Formula & Symmetry & Theory & Hole effective mass mh* in the (001) plane [m0] \\
\hline
rhombohedral Hf2Rb2Te3H6 & R-3m & ML-r2SCAN+rVV10 & 0.46 \\
GaCrMnO6 & R3 & ML-r2SCAN+U & 4.6 \\
K2LaInO4 & I4/mmm & ML-r2SCAN & 1.17 \\
tetragonal SnCaSe2 & P4/nmm & ML-r2SCAN+rVV10 & 0.090 \\
Na8SrLi14HgBi8 & P63/mmc & ML-r2SCAN+rVV10 & 0.43 \\
rhombohedral N5H16RhO3Te6 & R32 & ML-r2SCAN+rVV10 & 1.86 \\
FrHgSbBr6 & P312 & ML-r2SCAN+rVV10 & 8.0 \\
K3Ag8Br10Cl & P31c & ML-r2SCAN+rVV10 & 0.93 \\